Output of a DFT surrogate for known or invented materials

Calculations on non-crystalline B2O3-SiO2-SrO (43.2 mol% SiO2 and 12.9 mol% SrO, balance B2O3) with ML-r2SCAN with HSE06's shift (remark: a learned potential made the glass; this method failed a lab check) yield an estimated Tauc gap of 7.4 eV. With ML-r2SCAN+rVV10 with HSE06 band edges, we obtain for Na(110) on CaO(001) a Schottky barrier to the conduction band of 1.9 eV. With ML-r2SCAN+rVV10, we obtain for the (001) surface plane of stannite-type Cu2CdSnTe4 an ionization energy of 4.9 eV. Calculations on the (110) surface plane of Sr3In2Bi4 (space group Pnnm) with ML-r2SCAN+rVV10 yield a work function Φ of 3.7 eV. Calculations on NaTlCu2Ge2S6 (space group P4cc) with ML-HSE yield an estimated band gap of 2.5 eV. Calculations on the (01-11) surface plane of CaSr2As2 (space group P-3m1) with ML-r²SCAN yield an ionization energy of 3.1 eV. With ML-HSE06 with spin–orbit coupling, we obtain for In0.4375Ga0.5625As0.5625P0.4375/GaAs, coherently strained to (001)-oriented GaAs (remark: this method failed a lab check) a valence band lineup (first layer measured from the second layer) of -0.1 eV. With ML-r2SCAN+rVV10, we obtain for Pb(111) on LiTaO3(10−10) (remark: this method failed a lab check) a work of separation of 0.3 J m⁻².